Estimates for ideal, clean interfaces

Calculations on marcasite-type NiSb2(010)/tetragonal K2HgO2(110) with ML-estimated r²SCAN+rVV10 (remark: this method failed a lab check: work of separation) yield a separation work of 0.48 J/m². With ML-estimated r²SCAN+rVV10, we obtain for cubic HfN(100)/orthorhombic RuSb2(101) (remark: this method failed a lab check: work of separation) a separation work of 2.05 J/m². With ML-estimated r²SCAN+rVV10, we obtain for Pm-3m Ti3AlN(110) on P6422 TaSi2(0001) a separation work of 4.51 J/m². Calculations on cubic TiN(100)/rhombohedral NiCl2(0001) with ML-estimated r²SCAN+rVV10 (remark: this method failed a lab check: work of separation) yield a separation work of 0.6 J/m².